# Output of a DFT surrogate (not calculations)

Calculations on a C-on-Te substitution in GaTeCl (space group #58) with ML-r2SCAN+rVV10 with HSE06 band edges (remark: further charges may be stable) yield a (0/1-) CTL above the VBM of 1.03 eV.
Calculations on a N-on-S substitution in Ca<sub>2</sub>P<sub>2</sub>S<sub>6</sub> (space group #14) with ML-r2SCAN with HSE06 band edges (remark: further charges may be stable) yield a (0/1-) CTL above the VBM of 1.11 eV.
With ML-r2SCAN+rVV10 with HSE06 band edges, we obtain for a Ni-on-Zn substitution in ordered Cd<sub>0.5</sub>Zn<sub>0.5</sub>Se (space group #31) (remark: further charges may be stable) a (0/1-) CTL above the VBM of 1.69 eV.
Calculations on a vacant F site in Li<sub>3</sub>GaF<sub>6</sub> (space group #33) with ML-r2SCAN with HSE06 band edges (remark: further charges may be stable) yield a (0/1-) CTL above the VBM of 7.12 eV.
With ML-DD-RSH-CAM, we obtain for a vacant N site in AlN (space group #216) (remark: further charges may be stable) a (0/1-) CTL above the VBM of 5.26 eV.
Calculations on antisite P on the Ga sublattice in InGa<sub>2</sub>P<sub>3</sub> (space group #9) with ML-HSE06 (remark: further charges may be stable) yield a (0/1-) CTL above the VBM of 1.89 eV.
Calculations on a N-on-O substitution in InGaO<sub>3</sub> (space group #194) with ML-HSE06 (remark: further charges may be stable) yield a (0/1-) CTL above the VBM of 2.26 eV.
With ML-HSE06, we obtain for a Hg-on-Sb substitution in TmPtSb (space group #216) (remark: further charges may be stable; 4f levels left out) a (0/1-) CTL above the VBM of 0.00 eV.
With ML-HSE06, we obtain for a N-on-O substitution in HfSiO<sub>4</sub> (space group #141) (remark: further charges may be stable) a (0/1-) CTL above the VBM of 2.57 eV.
Calculations on a Tb-on-Pd substitution in Pd(NO<sub>3</sub>)<sub>2</sub> (space group #14) with ML-r2SCAN+rVV10 with HSE06 band edges (remark: further charges may be stable; 4f levels left out) yield a (0/1-) CTL above the VBM of 2.66 eV.
With ML-DD-RSH-CAM, we obtain for Mn on Zn's site in ZnSiAsSb (space group I212121) (remark: further charges may be stable) a (0/1-) CTL above the VBM of 0.93 eV.
Calculations on Li on Be's site in BeBa2Te3 (space group Cmc21) with ML-DD-RSH-CAM (remark: further charges may be stable) yield a (0/1-) CTL above the VBM of 0.30 eV.